A machine-learned model estimated all of the following values to approximate the stated functional; they are not calculations or measurements. Some random noise has been added.

Next is a single P atom replacing Si at the boundary between SiGe(110) and a film of PtGa2 (remark: an idealized interface), where surrogate r2SCAN puts the segregation energy (negative when the best interface site is more stable than a site inside the semiconductor) at about -1.21 eV.
For reference, the surrogate HSE06 pair stabilization energy (energy saved by combining two neutral defects into a neutral complex) for Ti at an interstitial site with the Ni_Si substitutional defect as its nearest neighbour in silicon is 2.5 eV.
In the case of Mo(110)/Mo2N(001) (anti-anatase structure) with Cr at a coverage of 0.81 ML between film and substrate (remark: not checked against measurements), the relaxed work of separation (cost per unit area of detaching the film, with the impurity on the more favourable face) from surrogate r2SCAN is about 4.4 J/m².
For the relaxed work of adhesion for delafossite-type PtCoO2(01-12) coated with Co(0001), with N impurities at 7.2e14 cm⁻² at the boundary (remark: not checked against measurements), the surrogate r2SCAN value is 1.7 J/m2.
For the pair dissociation energy (energy needed to split the neutral pair into isolated neutral defects) for the 1NN complex of one Au atom in an interstitial position with the Sc_i defect in SiGe, ordered as zinc blende (the real alloy is random), the surrogate HSE06 value is 1.9 eV.
The surrogate HSE06 value of the neutral-pair binding energy for a defect pair in SiGe with Ru on the Ge sublattice next to an interstitial Zr atom is 1.6 eV.
Applied to a layer of Cu(111) on a substrate of Ni2Si(210) (Co2Si structure) with 9.7 atoms of O per square nanometre sandwiched between them (remark: this method has passed no lab check, and failed one on pairs that react), surrogate r2SCAN+rVV10 gives the interfacial work of separation as about 1.30 J/m2.
Checked the surrogate r2SCAN segregation energy (negative when the best interface site is more stable than a site inside the semiconductor) for substitutional Al on the Ge site placed at the NiSi-on-Ge(111) interface (remark: an idealized interface) and got about -0.6 eV.
If you need the capture energy (drop in energy on adding one neutral interstitial to the neutral cluster) for a vacant site bordered by four Se in substitutional positions in Si with an interstitial Mn atom attached, surrogate HSE06 gives -0.1 eV.
Estimated association energy (energy released on pairing, with all species neutral) for a complex of Mn occupying one C site and B occupying one C site at nearest-neighbour separation in diamond (surrogate HSE06): 1.8 eV.
Evaluating the work of separation after relaxation for the Ga(010)/FeB-type TiSi(001) junction incorporating a sheet density of 2.5e14 O atoms per cm² (remark: this method has passed no lab check, and failed one on pairs that react) with surrogate r2SCAN+rVV10 gives 1.6 J/m².
